Output of a DFT surrogate for materials that may not exist (not simulated directly).

[ML-r2SCAN] YTaF8 (space group P2_1): static k value = 7
[ML-r2SCAN] KLiUTiCu4Se7 (space group Cmcm): static k value = 15